Estimates, from a fitted model

Columns: ML-estimated fusion temperature [kelvins]; ML-estimated volume per atom [Å³/atom]; ML-estimated shear modulus [GPa]
NbGeCo2 (Fm-3m), 1700, 13.0, 75
Zn7Pb2, 530, 18.8, 14.1
PdF5, 420, 12.9, 15.1
PCl5 (Cmc21), 250, 28, 4.36
K11Sm3Br18Cl2, 930, 36, 7.5
CaMn, 1100, 26, 18.4
Sb2Ir3SSe, 1500, 18.9, 51
tetrachlorostannane, 290, 32, 4.60
chlorine monoxide, 160, 21, 4.23
SOF2, 160, 16.3, 3.64
CrCuSb, 1100, 17.8, 42.5
Ge2S7, 620, 25, 9.3
Lu5CrSi6, 1900, 18.6, 75
CuPd2, 1500, 13.8, 47.2
Rb3Tm2Cu4Cl13, 690, 26, 9.3
BaCa5Ga3P7, 1600, 23, 34.4
Ta7Pt, 2600, 17.6, 93
CeRhGa, 1400, 19.8, 27.9
Ho26Ru8Si9, 1600, 23, 41.5
tetragonal KAgTe (#129), 1100, 30, 13.4
Sb4Se5Cl2, 720, 28, 12.3
Mn2Se7, 910, 24, 21.5
CsRh13, 2000, 15.5, 103
CrAg3, 1200, 16.9, 33.8